These calculated values have been blurred a little, so none is exact

With approximate DFT-HSE06, we obtain for the vacancy-Sr pair (V_O–Sr_Hf) in o-HfO2 (Pca2_1, no. 29) a (−2/−4) thermodynamic transition level above the valence band edge of 4.83 eV.